Estimated by a model fitted to DFT

Crystal; Method; Remark; Interfacial work of separation [J/m^2]
Rh2P(110) (Fm-3m) grown on LaGaO3(100) (Pnma); ML-estimated r2SCAN+rVV10; this method failed a lab check: work of separation; 1.4
AlSb(100) (F-43m) grown on Ag2SeO4(011) (Fddd); ML-estimated r2SCAN+rVV10; -; 1.6
SrMg(110) (Pm-3m) grown on MgH2(110) (P42/mnm); ML-estimated r2SCAN+rVV10; this method failed a lab check: work of separation; 0.8
GaSb(110) (F-43m) grown on Ba2BiSbO6(10-14) (R-3); ML-estimated r2SCAN+rVV10; -; 0.9
PtGe2(110) (Pnnm) grown on WS2(0001) (P63/mmc); ML-estimated r2SCAN+rVV10; this method failed a lab check: work of separation; 0.3
Pm-3n Cr3Si(110) on F-43m InSb(100); ML-estimated r2SCAN+rVV10; this method failed a lab check: work of separation; 3.2
KCl(110) (Fm-3m) grown on HfS2(0001) (P-3m1); ML-estimated r2SCAN+rVV10; -; 0.2
YSF(0001) (P63/mmc) grown on Ag2O3(110) (Fdd2); ML-estimated r2SCAN+rVV10; -; 1.5
Fm-3m Cu(111) on Fm-3m Al(111); ML-estimated r2SCAN+rVV10; -; 3
Cmcm TiSi2(001) on P4/nmm InBi(001); ML-estimated r2SCAN+rVV10; -; 0.8
Zr5Te4(100) (I4/m) grown on CaSnF6(01-12) (R-3); ML-estimated r2SCAN+rVV10; this method failed a lab check: work of separation; 0.7
SrTl(111) (Pm-3m) grown on MoP(0001) (P-6m2); ML-estimated r2SCAN+rVV10; -; 2.8
Pd(111)/α-silicon nitride-structured Si3N4(0001) stack; ML-estimated r2SCAN+rVV10; this method failed its lab check; 2
SnSe(010) (Cmcm) grown on CdSnAs2(100) (I-42d); ML-estimated r2SCAN+rVV10; -; 0.3
Fm-3m Al(110) on Ia-3 La2O3(110); ML-estimated r2SCAN+rVV10; this method failed a lab check: work of separation; 1.6
CuS2(110) (Pa-3) grown on Mo2N(100) (I41/amd); ML-estimated r2SCAN+rVV10; -; 2.8
CuMnAs(001) (P4/nmm) grown on PtGeSe(010) (Pca21); ML-estimated r2SCAN+rVV10; this method failed a lab check: work of separation; 1.9
TbMg(110) (Pm-3m) grown on HfN(100) (Fm-3m); ML-estimated r2SCAN+rVV10; -; 2
La(001) on W-ended W2B(001) (CuAl2 structure); ML-estimated r2SCAN+rVV10; this method has passed no lab check, and failed one on pairs that react; 3
Fd-3m LiGa(111) on Pm-3m FeRh(111); ML-estimated r2SCAN+rVV10; -; 2.6
Mg3NF3(100) (Pm-3m) grown on KF(100) (Fm-3m); ML-estimated r2SCAN+rVV10; -; 0.7
NiTe2(0001) (P-3m1) grown on NbSb2(001) (C2/m); ML-estimated r2SCAN+rVV10; -; 1.8
KPrS2(0001) (R-3m) grown on MgO(100) (Fm-3m); ML-estimated r2SCAN+rVV10; -; 0.2
CdTe(110) (F-43m) grown on CaCN2(01-12) (R-3m); ML-estimated r2SCAN+rVV10; -; 0.3
P4/mmm TiAl(101) on P21 HfZrO4(10-2) [ferroelectric hafnia (210)]; ML-estimated r2SCAN+rVV10; this method failed a lab check: work of separation; 2
I-42m Cu2CdGeTe4(001) on F-43m CdS(100); ML-estimated r2SCAN+rVV10; -; 1.2
TiAl(110) (P4/mmm) grown on Ge(100) (Fd-3m); ML-estimated r2SCAN+rVV10; this method failed a lab check: work of separation; 2.9
YRh2(100) (Fd-3m) grown on ZrSiSe(001) (P4/nmm); ML-estimated r2SCAN+rVV10; -; 1.6
HfC(100) (Fm-3m) grown on Ta2N(10-10) (P-31m); ML-estimated r2SCAN+rVV10; -; 3
B6P(0001) (R-3m) grown on AlN(10-10) (P63mc); ML-estimated r2SCAN+rVV10; -; 3.6
Im-3m Ta(100) on P63/mmc Ta4AlC3(0001); ML-estimated r2SCAN+rVV10; -; 4.4
Fm-3m Pd(111) on R-3m BaGeF6(10-10); ML-estimated r2SCAN+rVV10; this method failed a lab check: work of separation; 0.3